| Compound | Space group | Functional | Shear modulus G [GPa] |
|---|---|---|---|
| Be₂F₆KNO | P3₁21, No. 152 | ML-r2SCAN+D3 | 11.2 |